the rock salt-structured KCl(110)–Bi(0001) interface was studied in ML-r2SCAN+rVV10 (remark: this method failed a lab check), where its work of separation equals 0.2 J m⁻².
Within ML-r2SCAN+rVV10, the rock salt-structured NaCl(001)–Mg(0001) interface (remark: this method failed a lab check) is found to have a work of separation of 0.2 J m⁻².